Formula, Theory, Remark, Result
"R-3m PtCoO2(0001) on P42/mnm Bi2MgO6(101), fit 2", ML-r2SCAN+rVV10 with HSE06 band edges, this method failed a lab check, n-type Schottky barrier height -0.79 eV
Bi2O2S(021) deposited on SrO(100), ML-r2SCAN+rVV10 with HSE06 band edges, -, valence-band edge of Bi2O2S above that of SrO 0.78 eV